Estimated by a model fitted to DFT

Task: estimate the estimated DFT-HSE06 result for the $\mathrm{Ca_{Ga}}$-$\mathrm{Be_{Ga}}$ associate in GaP (remark: shallow levels aren't counted).
Answer: transition level ε(2−/−) measured down from the CBM 1.87 eV

Task: estimate the ML-DFT-HSE06 result for the $\mathrm{Se_{O}}$-$\mathrm{Nb_{Be}}$ associate in alpha-BeO (remark: shallow levels aren't counted).
Answer: transition level ε(0/+) measured down from the CBM 3.05 eV

Task: estimate the ML-estimated DFT-HSE06 result for the $\mathrm{Mg_{Al}}$-$\mathrm{As_{N}}$ associate in AlN (remark: shallow levels aren't counted).
Answer: transition level ε(−/0) measured down from the CBM 3.33 eV

Q: What does ML-predicted DFT-HSE06 give for the $\mathrm{K_{i}}$-$\mathrm{Cu_{i}}$ associate in α-quartz SiO$_{2}$ in P3$_{2}$21, No. 154 (remark: shallow levels aren't counted)?
A: The transition level ε(2+/3+) measured down from the CBM is 6.84 eV.

Q: What does estimated DFT-HSE06 give for interstitial F next to interstitial K in InGaZnO4 in P2/m (an ordered alloy) (remark: shallow levels aren't counted)?
A: The transition level ε(0/+) measured down from the CBM is 2.41 eV.

Q: What does estimated DFT-HSE06 give for the $\mathrm{Y_{Zr}}$-$\mathrm{As_{O}}$ associate in HfZrO$_{4}$ in Pc, No. 7 (an ordered alloy) (remark: shallow levels aren't counted)?
A: The transition level ε(2+/4+) measured down from the CBM is 3.64 eV.

Q: What does surrogate DFT-HSE06 give for the $\mathrm{Fe_{Zn}}$-$\mathrm{Cl_{O}}$ associate in ZnO (remark: shallow levels aren't counted)?
A: The transition level ε(+/2+) measured down from the CBM is 1.52 eV.

Task: estimate the ML-predicted DFT-HSE06 result for the $\mathrm{Sc_{Al}}$-$\mathrm{Ca_{Al}}$ associate in sapphire (Al$_{2}$O$_{3}$) (remark: shallow levels aren't counted).
Answer: transition level ε(−/0) measured down from the CBM 6.97 eV

Task: estimate the surrogate DFT-HSE06 result for the $\mathrm{Mn_{i}}$-$\mathrm{Ge_{In}}$ associate in bixbyite In$_{2}$O$_{3}$ (remark: shallow levels aren't counted).
Answer: transition level ε(+/2+) measured down from the CBM 0.33 eV

Q: What does estimated DFT-HSE06 give for Mg on Si's site next to Si on C's site in 4H-SiC in P63mc (remark: shallow levels aren't counted)?
A: The transition level ε(−/0) measured down from the CBM is 1.75 eV.

Q: What does surrogate DFT-HSE06 give for N on Si's site next to interstitial Be in diamond cubic Si in Fd-3m (remark: shallow levels aren't counted)?
A: The transition level ε(−/+) measured down from the CBM is 0.12 eV.

Task: estimate the ML-DFT-HSE06 result for C on O's site next to Mg on Ge's site in rutile GeO2 in P42/mnm (remark: shallow levels aren't counted).
Answer: transition level ε(3−/2−) measured down from the CBM 0.21 eV